Estimates for ideal, clean interfaces

{"formula": "Cu2GeTe3(121) [Imm2] on top of TaSe3(001) [P21/m]", "xc": "ML-r2SCAN+rVV10", "work of separation [J/m²]": 0.49}
{"formula": "P42/mnm CoGa3(100) on Fm-3m PbSe(110)", "xc": "ML-r2SCAN+rVV10", "remark": "this method failed a lab check: work of separation", "work of separation [J/m²]": 1.04}
{"formula": "PtSb(10-10) [P63/mmc] on top of ZnGeAs2(101) [I-42d]", "xc": "ML-r2SCAN+rVV10", "remark": "this method failed a lab check: work of separation", "work of separation [J/m²]": 0.66}
{"formula": "CrB4(101) [Pnnm] on top of YIr2(100) [Fd-3m]", "xc": "ML-r2SCAN+rVV10", "work of separation [J/m²]": 4.11}
{"formula": "Sr3Ti2O7(001) [I4/mmm] on top of TaBO4(110) [I41/amd]", "xc": "ML-r2SCAN+rVV10", "work of separation [J/m²]": 0.53}
{"formula": "MoTe2(001) [P21/m] on top of Si(111) [Fd-3m]", "xc": "ML-r2SCAN+rVV10", "remark": "this method failed a lab check: work of separation", "work of separation [J/m²]": 0.91}
{"formula": "ZrB12(111) [Fm-3m] on top of B6O(0001) [R-3m]", "xc": "ML-r2SCAN+rVV10", "remark": "this method failed a lab check: work of separation", "work of separation [J/m²]": 5.27}
{"formula": "P63/mmc Mg(10-10) on Pm-3m YbIn(111)", "xc": "ML-r2SCAN+rVV10", "work of separation [J/m²]": 1.7}